Machine-learning estimates, not calculations

1. α-quartz SiO₂, defect pair of a substitutional calcium impurity at the silicon site and a substitutional fluorine impurity at the oxygen site: surrogate HSE06 binding energy for Fermi level at the conduction band minimum (isolated defects minus complex) -0.41 eV
2. β-Ga2O3 (C2/m), Lu on Ga's site next to Mo on Ga's site: estimated HSE06 binding energy for Lu_Ga⁰ + Mo_Ga⁺³ ⇌ (Lu_Ga–Mo_Ga)⁺³ (isolated defects minus complex) 0 eV
3. wurtzite AlN (P63mc), Ga on Al's site next to interstitial C: ML-estimated HSE06 binding energy for Fermi level in the middle of the gap (isolated defects minus complex) 0.1 eV
4. β-Si₃N₄, defect pair of a substitutional lutetium impurity at the silicon site and a substitutional tantalum impurity at the silicon site: estimated HSE06 binding energy for Lu_Si⁻¹ + Ta_Si⁰ ⇌ (Lu_Si–Ta_Si)⁻¹ (isolated defects minus complex) 0.29 eV